Task: estimate the ML-hybrid DFT (HSE06) result for Nb2 O11 Sr6 in P1, No. 1.
Answer: optical permittivity ε$_{opt}$ 3.55

Task: estimate the ML model of a dielectric-dependent hybrid + spin-orbit coupling result for the β-In$_{0.25}$Al$_{0.75}$GaO$_{3}$–β-AlGaO$_{3}$ heterointerface, strained to β-Al$_{0.75}$Ga$_{1.25}$O$_{3}$ ($\bar{2}$01) (remark: this method failed a lab check).
Answer: valence band offset ΔE$_{v}$ (positive if lower in β-AlGaO$_{3}$) 0.32 eV

Task: estimate the ML-DFT (r2SCAN) result for Ag1 Ba1 Na1 O4 Si1 in P2$_{1}$2$_{1}$2$_{1}$, No. 19.
Answer: heat of formation -2.38 eV/atom

Task: estimate the ML-r²SCAN+rVV10 result for the (111) facet of Pb2 Ra1 S3 in Fm$\bar{3}$m, No. 225 (from the bulk band edges).
Answer: ionisation energy 3.70 eV

Q: What does ML-r²SCAN with HSE06 band edges give for silicon on the gallium site in Ga1 In1 O4 Zn1 in Cmcm, No. 63 (remark: further charges may be stable)?
A: The transition level ε(0/1+) measured from the VBM is 2.71 eV.

Q: What does ML-r²SCAN+U give for Cr3 Ga2 Ni2 O14 Tb1 Te1 in P$\bar{1}$, No. 2?
A: The hole eff. mass is 10.6 m_e.

Q: What does ML-DFT (r2SCAN) give for Cu1 In1 S1 Te1 in Cc, No. 9?
A: The r2SCAN-calculated ε$_{inf}$ is 10.8.

Q: What does ML-r²SCAN+rVV10 with HSE06 band edges give for the divanadium carbide (110)/tungsten disulfide (0001) contact (remark: this method failed a lab check)?
A: The electron injection barrier is 0.63 eV.

Q: What does ML-DFT (r2SCAN) give for the (101) facet of Be3 Cu1 in P2$_{1}$/c, No. 14?
A: The E$_{surf}$ is 2.26 J m-2.

Q: What does ML-DFT (r2SCAN) give for O5 Ru1 W1 in P2$_{1}$, No. 4?
A: The electron-phonon resistivity at 300 K is 52 micro-ohm cm.

Task: estimate the ML-DFT (r2SCAN) result for AuLa on amorphous Al2O3 with 2 O/nm² between them (remark: a learned potential made the glass; this method failed a lab check).
Answer: effective work function of the metal on the dielectric 3.38 eV

Task: estimate the ML-DFT (r2SCAN) result for amorphous Ga$_{0.17}$Ge$_{0.02}$Te$_{0.11}$Se$_{0.7}$ (remark: a learned potential made the glass).
Answer: static dielectric constant ε$_{0}$ 13.9

Task: estimate the ML-r²SCAN+rVV10 result for 2L Mn (remark: this method failed a lab check).
Answer: separation work 0.390 J m-2

Q: What does ML-DFT (r2SCAN) give for the (131) facet of Au4 Pd1 in Cmmm, No. 65?
A: The E$_{vac}$ − E$_{F}$ is 5.21 eV.

Task: estimate the ML-r²SCAN+rVV10 with HSE06 band edges result for the niobium nitride (100)–1L molybdenum ditelluride interface (remark: this method failed a lab check).
Answer: electron injection barrier 0.32 eV

Task: estimate the ML-DFT (r2SCAN) result for Pd4 Si8 Y1 in I4/mmm, No. 139.
Answer: heat of formation -0.35 eV/atom

Task: estimate the ML-r²SCAN+rVV10 with HSE06 band edges result for a gallium vacancy in Ag2 Ga1 Sc1 Se4 in I$\bar{4}$, No. 82 (optimal growth conditions for forming the defect) (remark: further charges may be stable).
Answer: formation energy with the Fermi level at midgap 1.91 eV

Task: estimate the ML-DFT (r2SCAN) result for Ir3 O5 in P4$_{2}$/mnm, No. 136.
Answer: predicted energy band gap 0.00 eV

Q: What does an ML model of the study of a defect (r²SCAN, against HSE06's band edges, with one trapped carrier's self-interaction removed) give for a hydrogen interstitial in Ga4 O8 Sn1 in C2/m, No. 12 (remark: further charges may be stable)?
A: The defect formation enthalpy at mid-gap E$_{F}$ under the growth conditions most favourable to the defect is -0.32 eV.

Q: What does ML-r²SCAN with hybrid band edges give for Hf$_{0.9}$Sc$_{0.1}$O$_{1.95}$ on top of indium phosphide (remark: a learned potential made the glass; this method failed a lab check)?
A: The conduction band discontinuity (barrier for electrons) is 2.65 eV.

Task: estimate the ML-DFT (r2SCAN) result for the (001) facet of Co1 Fe1 Si2 in P2$_{1}$/m, No. 11.
Answer: E$_{vac}$ − E$_{F}$ 4.60 eV

Task: estimate the ML-HSE06 with spin-orbit coupling result for PTeS3 in P21/c.
Answer: predicted energy band gap 1.43 eV

Task: estimate the ML-r²SCAN+rVV10 result for Br3 Cl3 Pd1 S1 Tl4 in Pmc2$_{1}$, No. 26.
Answer: hole eff. mass 0.92 m_e

Q: What does ML-r²SCAN+rVV10 with HSE06 band edges give for the titanium(0001)/rutile-type titanium dioxide (110) interface?
A: The electron injection barrier is 0.26 eV.